non-crystalline 44.9In2O3–55.1CaO (mol%)
functional: ML-r²SCAN with HSE06's shift
remark: a learned potential made the glass; this method failed a lab check
estimated Tauc gap energy E_T: 2.6 eV

GaSb0.8125As0.1875/In0.625Al0.375As0.9375P0.0625 heterojunction, strained to GaAs0.1875Sb0.8125 (001)
functional: ML-HSE06 + spin-orbit coupling
remark: this method failed a lab check
VBM of GaAs0.1875Sb0.8125 relative to In0.625Al0.375As0.9375P0.0625: 0.7 eV

interface between Sb3Hf and a-HfSiO4
functional: ML-r2SCAN meta-GGA
remark: a learned potential made the glass
work of separation with slabs frozen at the interface geometry: 0.4 J m⁻²

non-crystalline Ga11Ge6Se83
functional: an ML model of a learned potential
mass density: 4.2 g/cm3

cubic TiN (100)/orthorhombic PtO2 (110) contact
functional: ML-r²SCAN+rVV10 with HSE06 band edges
remark: this method failed a lab check
Schottky barrier to the conduction band: 1.0 eV

Al0.3125Ga0.6875As0.3125P0.6875/GaAs heterojunction, strained to GaP (110)
functional: ML-HSE06 + spin-orbit coupling
remark: this method failed a lab check
CBM of GaAs relative to Al0.3125Ga0.6875As0.3125P0.6875: 0.0 eV

La2Zr2N3 in C2/m
functional: ML-r2SCAN meta-GGA
modulus of rigidity (G): 78 GPa

Ca3Y2Ga2SiS7 in C2
functional: ML-HSE06 hybrid DFT
estimated VBM–CBM gap: 1.4 eV

Mn20H24Hf2O14Rb2 in P-1
functional: ML-r²SCAN+rVV10
modulus of rigidity (G): 19 GPa

NaTlNbCl6 in P-31c
functional: ML-r²SCAN+rVV10
average electron effective mass: 6 mₑ

amorphous Si0.8Ta0.2O2.1 on Si
functional: ML-r²SCAN with hybrid band edges
remark: a learned potential made the glass; this method failed a lab check
CBM of Si0.8Ta0.2O2.1 relative to Si: 1.9 eV

C3H6N4O3 in C2/c
functional: ML-r²SCAN+rVV10
hole effective mass: 7 mₑ

P31c Si3N4(10-10) on I-42d ZnSiAs2(100), fit 4
functional: ML-r²SCAN+rVV10 with HSE06 band edges
VBM of Si3N4 relative to ZnSiAs2: -1.8 eV

non-crystalline Ge9Se86Te5
functional: ML-r²SCAN with HSE06's shift
remark: a learned potential made the glass; this method failed a lab check
estimated Tauc gap energy E_T: 1.4 eV

Ca8CuZn2 in Pmm2
functional: ML-r2SCAN meta-GGA
room-temperature resistivity: 41 uOhm cm

Pd2Ge/Ga2AsP (001) Schottky junction
functional: ML-r²SCAN with HSE06 band edges
remark: this method failed a lab check
Schottky barrier to the conduction band: 1.2 eV

YNb3Ti8 in P3m1
functional: ML-r2SCAN meta-GGA
estimated VBM–CBM gap: 0.0 eV

interface between Fe (110) and bixbyite-structured In2O3 (110)
functional: ML-r²SCAN+rVV10
remark: this method failed a lab check
interfacial cleavage energy: 2.3 J m⁻²

Sr2AlTiS5 in Cmc2_1
functional: ML-r2SCAN meta-GGA
hole effective mass: 12 mₑ

TiO(SO3) in Fd-3m
functional: ML-r²SCAN+U
average electron effective mass: 2.3 mₑ

ScPt3/Ga2AsP (001) Schottky junction
functional: ML-r²SCAN with HSE06 band edges
remark: this method failed a lab check
Schottky barrier to the conduction band: 0.9 eV

CaV4O10·4H2O (101) in P-1, from the bulk band edges
functional: ML-r²SCAN+U
ionisation energy: 6.0 eV

interface between Sn (100) and MgF2 (110)
functional: ML-r²SCAN+rVV10
remark: this method failed a lab check
interfacial cleavage energy: 0.4 J m⁻²

ordered Zn0.75Mg0.25Se in I-42m
functional: ML-r2SCAN meta-GGA
optical dielectric constant calculated with r2SCAN: 5.7